trigonal Bi2Ca6S9 (space group P-3m1, trigonal), at 300 K / ML-r²SCAN+rVV10 / kL (no isotope scattering): 3.4 W/mK
monoclinic BLiTe2 (space group P21, monoclinic), at 300 K / ML-r²SCAN / kL (no isotope scattering): 1.20 W/mK
rhombohedral AlCuS5Si2Te (space group R-3m, rhombohedral), at 300 K / ML-r²SCAN / kL (no isotope scattering): 6.7 W/mK
rhombohedral IrO6Sc3 (space group R-3, rhombohedral), at 300 K / ML-r²SCAN / kL (no isotope scattering): 11.7 W/mK
tetragonal Ag2BaSe4Si (space group P4/ncc, tetragonal), at 300 K / ML-r²SCAN+rVV10 / kL (no isotope scattering): 0.71 W/mK
YFe2O4 (space group C2/c), at 300 K / ML-r²SCAN / kL (no isotope scattering): 7.8 W/mK
orthorhombic O4SiTc (space group Cmmm, orthorhombic), at 300 K / ML-r²SCAN / kL (no isotope scattering): 47 W/mK
monoclinic NiO3Pb (space group C2/m, monoclinic), at 300 K / ML-r²SCAN+rVV10 / kL (no isotope scattering): 8.4 W/mK
rhombohedral Ca2Gd2NiO12Te2 (space group R-3, rhombohedral), at 300 K / ML-r²SCAN+U / kL (no isotope scattering): 2.70 W/mK
orthorhombic Be2GeO4 (space group Pmn21, orthorhombic) / ML-r²SCAN+rVV10 / κL (avg., isotopically pure, 300 K, r2SCAN-BTE): 53 W/mK
NaBa3TaO6 (space group R-3c), at 300 K / ML-r²SCAN / kL (no isotope scattering): 3.4 W/mK
orthorhombic O4PtZn2 (space group Imma, orthorhombic), at 300 K / ML-r²SCAN+U / kL (no isotope scattering): 19.6 W/mK
hexagonal BaCr9Ga3O19 (space group P63mc, hexagonal), at 300 K / ML-r²SCAN+U / kL (no isotope scattering): 11.6 W/mK
AgScSi2O6 (space group C2/c), at 300 K / ML-r²SCAN / kL (no isotope scattering): 3.5 W/mK
Na2ZrS3 (space group C2/m), at 300 K / ML-r²SCAN+rVV10 / kL (no isotope scattering): 2.42 W/mK
La2Si2O7 (space group Imma), temperature: 300 / ML-r²SCAN / κL (avg., isotopically pure, 300 K, r2SCAN-BTE): 2.84 W/mK
Sr3PbSe4 (space group R-3m), temperature: 300 / ML-r²SCAN / κL (avg., isotopically pure, 300 K, r2SCAN-BTE): 1.95 W/mK
BaSrSi (space group F-43m), temperature: 300 / ML-r²SCAN+rVV10 / κL (avg., isotopically pure, 300 K, r2SCAN-BTE): 3.7 W/mK
orthorhombic InKSn2 (space group P212121, orthorhombic) / ML-r²SCAN / κL (avg., isotopically pure, 300 K, r2SCAN-BTE): 0.87 W/mK
cubic Cu4Te4Ti (space group P-43m, cubic), at 300 K / ML-r²SCAN / kL (no isotope scattering): 4.5 W/mK
monoclinic AsCuF6NdO (space group P21, monoclinic), at 300 K / ML-r²SCAN+rVV10 / kL (no isotope scattering): 1.21 W/mK
tetragonal Ir3S12Sb3TeZr3 (space group P-4m2, tetragonal), at 300 K / ML-r²SCAN+rVV10 / kL (no isotope scattering): 3.03 W/mK
CaZn2CrN4 (space group Pmn21), at 300 K / ML-r²SCAN / kL (no isotope scattering): 7.8 W/mK
Sr6ScO4F7 (space group I-4), at 300 K / ML-r²SCAN / kL (no isotope scattering): 2.49 W/mK